Learned estimates of DFT results for possibly hypothetical materials (not calculations)

ML-r2SCAN+rVV10 run on monoclinic HfTe3(10-1)/cubic NaBr(100) stack (remark: this method failed a lab check) finished: ideal work of separation (W_sep) = 0.20 J/m2
ML-r2SCAN+D4 run on Y5As4Se [Immm, #71] finished: formation energy = -1.93 eV atom⁻¹
ML-r2SCAN+rVV10 with HSE06 band edges run on monolayer GeSe on Ag(110) (remark: this method failed a lab check) finished: n-type Schottky barrier height = 0.74 eV
ML-r2SCAN+rVV10 with HSE06 band edges run on K6Na3GaSb4 [P63/mmc], Tb on Na's site, in the growth that favours it most (remark: further charges may be stable) finished: midgap formation energy = 1.24 eV
an ML model of the study of a defect (r2SCAN, against HSE06's band edges) run on B4C [Cm, #8], Co_i center (remark: further charges may be stable) finished: defect formation energy at mid-gap under the most favorable growth conditions = 3.68 eV
an ML model of a dielectric-dependent hybrid + SOC run on LaAlxSc1−xO3 (x = 0.75)/KTaO3 heterostructure on La0.5Bi0.5Ga0.75Sc0.25O3(001) (remark: this method failed a lab check) finished: band offset VBM(LaAl0.75Sc0.25O3) − VBM(KTaO3) = 0.19 eV
ML-r2SCAN+rVV10 with HSE06 band edges run on Im-3m V(110) on P4mm BaTiO3(100), fit 2 (remark: this method failed a lab check) finished: n-type Schottky barrier height = 0.13 eV
ML-r2SCAN+rVV10 run on a-Ti4Te17Se79 (at.%) (remark: a learned potential made the glass) finished: ΔE_form = 0.03 eV atom⁻¹
ML-r2SCAN+rVV10 run on SnZnNaPS [I-42m, #121] (remark: without LO-TO splitting) finished: ω_max(Γ) = 333 cm^-1
ML-r2SCAN+rVV10 with HSE06 band edges run on orthorhombic YF3(111) covered by bcc V(110) (remark: this method failed a lab check) finished: n-type Schottky barrier height = 3.22 eV
ML-r2SCAN with HSE06 band edges run on copper gallium selenide (CuGaSe2) [I-42d, #122], Mg_Cu center, optimal growth conditions for forming the defect (remark: further charges may be stable) finished: midgap formation energy = 0.42 eV
ML-DFT (r2SCAN) run on Al [Fm-3m], dilute Ge solute finished: solution enthalpy referenced to the pure solute element = 0.68 eV
ML-r2SCAN+rVV10 run on C9H13N5O3 [P-1, #2], temperature: 300 K finished: lattice thermal conductivity without isotope scattering = 1.75 W/m·K
ML-r2SCAN with hybrid band edges run on amorphous Ta0.6Sc0.4O2.1 on monolayer WSe2 (remark: a learned potential made the glass; this method failed a lab check) finished: band offset CBM(Ta0.6Sc0.4O2.1) − CBM(WSe2) = 0.81 eV
ML-DFT (r2SCAN) run on intermetallic MgCoSn3 [Cmmm, #65] finished: formation energy = 0.05 eV atom⁻¹
ML-DFT (r2SCAN) run on Sc4C2SeS [P-6m2, #187], V_S^0 center, S-rich finished: ΔEf = 4.52 eV
ML-DFT (r2SCAN) run on magnesium tantalum silver nitride (Mg6TaAg3N2) [I4_1/amd, #141] finished: bulk modulus K = 90 GPa
ML-r2SCAN+U run on Ni5SiO7 [R3m, #160] finished: predicted E_gap = 2.77 eV
ML-r2SCAN+rVV10 run on a-Si0.65Ca0.24Al0.11O1.283N0.282 (remark: a learned potential made the glass) finished: Young's modulus = 92 GPa
ML-hybrid DFT (HSE06) run on hafnium oxide (HfO2) [Pca2_1, #29], V_O center (remark: further charges may be stable) finished: (0/+) thermodynamic transition level above the valence band edge = 4.09 eV
ML-DFT (r2SCAN) run on sodium scandium nitride (NaSc4N3) [R-3m, #166], (01-15)-oriented surface finished: WF = 2.77 eV
an ML model of a dielectric-dependent hybrid + SOC run on β-(AlxGa1−x)2O3 (x = 0.375)/β-AlxIn1−xGaO3 (x = 0.75) heterostructure on β-Al0.5Ga1.5O3(010) (remark: this method failed a lab check) finished: band offset VBM(β-Al0.75Ga1.25O3) − VBM(β-Al0.75In0.25GaO3) = -0.01 eV
ML-r2SCAN+rVV10 run on HgCdSbI [Pmma] finished: shear modulus = 7.4 GPa
ML-DFT (r2SCAN) run on scandium zirconium nitride (Sc4ZrN5) [I4/m, #87], V_N^0 center, N-rich finished: ΔEf = 4.39 eV
ML-DFT (r2SCAN) run on copper magnesium indium sulfide (CuMg2InS4) [Pmn2_1, #31] finished: bulk modulus K = 65 GPa
ML-r2SCAN+rVV10 run on Pd2TbRb7Cs4O8 [Pnnm, #58] finished: CBM effective mass = 7.2 m0
ML-RPBE run on Ta3SiS6(11-22) surface [P6_3/mcm, #193] finished: ΔE_O (RPBE) = -1.13 eV
ML-HSE06 + SOC run on InxGa1−xAs (x = 0.125)/In0.875Ga0.125As0.875Sb0.125 heterostructure on InAs(110) (remark: this method failed a lab check) finished: band offset VBM(In0.125Ga0.875As) − VBM(In0.875Ga0.125As0.875Sb0.125) = 0.11 eV
ML-r2SCAN with HSE06's shift run on a-Sb3Te73Se24 (at.%) (remark: a learned potential made the glass; this method failed a lab check) finished: predicted Tauc optical gap = 0.56 eV
ML-hybrid DFT (HSE06) run on C9H10BF4NO2 [P-1] finished: predicted E_gap = 3.96 eV
ML-DFT (r2SCAN) run on SmAl6AgPt3 [P4/mmm], (110) surface finished: surface energy per unit area = 1.45 J/m2
ML-r2SCAN+rVV10 run on K2ZnCl4 [Pna21] finished: hole effective mass = 4.1 m0